Estimates for ideal, clean interfaces

ML-estimated r2SCAN+rVV10 predicts that AgMg(110) in contact with Na2O(111) (remark: this method failed a lab check: a work of adhesion's change between two substrates) has an ideal work of separation (W_sep) of 0.66 J m-2.

ML-estimated r2SCAN+rVV10 predicts that a rhombohedral Ti5Al2C3(0001)/trigonal BaMg2Sb2(0001) stack (remark: this method failed a lab check: work of separation) has a separation work of 2.19 J m-2.

ML-estimated r2SCAN+rVV10 gives a hexagonal Ta2GaC(0001)/cubic TaN(100) stack a separation work of 3.96 J m-2.

ML-estimated r2SCAN+rVV10 predicts that a C15 ZrW2(111)/bcc Ta(110) stack has a separation work of 6.05 J m-2.

ML-estimated r2SCAN+rVV10 gives Cmcm YSi(111) on Fdd2 Y3Ge5(011) a separation work of 2.07 J m-2.

ML-estimated r2SCAN+rVV10 predicts that a trigonal MgBr2(0001)/rhombohedral Ca2AsI(0001) stack has a separation work of 0.12 J m-2.

ML-estimated r2SCAN+rVV10 gives a hexagonal Ta2GaC(0001)/Mn5Si3-type Y5Si3(10-10) stack a separation work of 3.78 J m-2.

ML-estimated r2SCAN+rVV10 predicts that a trigonal Ag2F(01-11)/tetragonal AgAlSe2(101) stack (remark: this method failed a lab check: work of separation) has a separation work of 1.46 J m-2.

ML-estimated r2SCAN+rVV10 predicts that a cubic HfC(100)/cubic TaN(100) stack has a separation work of 1.91 J m-2.

ML-estimated r2SCAN+rVV10 gives a hexagonal Ta2AlC(0001)/tetragonal Zr2Ni(101) stack a separation work of 4.25 J m-2.

ML-estimated r2SCAN+rVV10 gives a rock-salt GdSb(100)/fcc Cu(111) stack a separation work of 1.88 J m-2.

ML-estimated r2SCAN+rVV10 predicts that I-42m Zr3GeO8(101) on R-3m BaTiF6(11-20) has a separation work of 1.18 J m-2.

ML-estimated r2SCAN+rVV10 predicts that P63/mmc Hf(10-10) on P4/mmm PdHg(101) has a separation work of 3.59 J m-2.

ML-estimated r2SCAN+rVV10 predicts that P-1 Nb2Se9(001) on Fm-3m MgO(100) has a separation work of 0.26 J m-2.

ML-estimated r2SCAN+rVV10 gives an orthorhombic SrSn(001)/tetragonal CuAl2(110) stack a separation work of 1.29 J m-2.

ML-estimated r2SCAN+rVV10 gives C2/c BiVO4(010) on Fdd2 Sr3As4(110) a separation work of 0.91 J m-2.

ML-estimated r2SCAN+rVV10 predicts that a cubic HfC(100)/AuCu3-type TmIn3(111) stack has a separation work of 1.68 J m-2.

ML-estimated r2SCAN+rVV10 predicts that a tetragonal TiAl3(101)/cubic TbHg(100) stack has a separation work of 2.95 J m-2.

ML-estimated r2SCAN+rVV10 gives a fcc Rh(111)/hexagonal GaN(10-10) stack (remark: this method failed a lab check: work of separation) a separation work of 2.6 J m-2.

ML-estimated r2SCAN+rVV10 predicts that Nb(110) in contact with C-terminated WC(0001) (remark: this method has passed no lab check, and failed one on pairs that react) has an ideal work of separation (W_sep) of 7.92 J m-2.

ML-estimated r2SCAN+rVV10 gives a marcasite-type NiSb2(010)/tetragonal Cu2CdSnS4(001) stack (remark: this method failed a lab check: work of separation) a separation work of 0.58 J m-2.

ML-estimated r2SCAN+rVV10 gives a B2 ErMg(100)/cubic NiAl(110) stack a separation work of 2.79 J m-2.

ML-estimated r2SCAN+rVV10 gives C2/m TaSb2(001) on P21 Te2O5(001) (remark: this method failed a lab check: work of separation) a separation work of 2.56 J m-2.

ML-estimated r2SCAN+rVV10 gives a fcc Cu(110)/TiO2(101) [I41/amd] stack (remark: this method failed a lab check: work of separation) a separation work of 1.04 J m-2.